compound  symmetry  system  method  remark  result
melt-quenched amorphous 84HfO$_2$-10BaO-6ZrO$_2$ (mol%)  -  -  ML-r²SCAN  a learned potential made the glass  low-frequency dielectric constant 18.2
elemental gallium (Ga)  P6$_3$/mmc  dilute Ir solute  ML-r²SCAN  -  solution enthalpy referenced to the pure solute element -0.83 eV
a-Co$_{71}$Fe$_{20}$B$_9$  -  -  ML-r²SCAN  a learned potential made the glass  ρ 8.40 g/cc
Ca5Al3Sn2Bi  Ccce  -  ML-r2SCAN+rVV10  -  bare plasma frequency ω$_{pl}$ 1.42 eV
La$_2$MoC$_2$  P4$_2$/mnm  -  ML-r²SCAN  -  ΔE$_f$ -0.25 eV per atom
amorphous Dy$_{0.8}$Ge$_{0.2}$O$_{1.6}$ gate dielectric on GaN  -  -  ML-r2SCAN with hybrid band edges  a learned potential made the glass; this method failed a lab check; 4f levels left out  conduction band offset (CBO, Dy$_{0.8}$Ge$_{0.2}$O$_{1.6}$ minus GaN) 1.40 eV
Ca$_2$ScTiZnCu$_8$  Pm  -  ML-r²SCAN  -  bare plasma frequency ω$_{pl}$ 3.24 eV
GaAs0.5625Sb0.4375/Si0.96875Ge0.03125 on GaAs(110)  -  -  ML-HSE06 + spin-orbit coupling  this method failed a lab check  conduction band offset of Si$_{0.96875}$Ge$_{0.03125}$ with respect to GaAs$_{0.5625}$Sb$_{0.4375}$ -0.35 eV
Sr$_2$YBiSe$_5$  Cmc2$_1$  -  ML-r2SCAN+rVV10  without LO-TO splitting  highest optical phonon frequency at Γ 227 1/cm
YInGa$_6$  P4/mmm  -  ML-r²SCAN  -  bare plasma frequency ω$_{pl}$ 6.40 eV
TiAl$_6$Ga$_7$Fe  I4/mcm  neutral Ti vacancy, Ti-rich limit  ML-r²SCAN  -  defect formation enthalpy ΔH$_f$ 2.15 eV
NaZn$_3$AlO$_5$  P2$_1$2$_1$2$_1$  -  ML-r2SCAN+rVV10  -  K$_0$ 122 GPa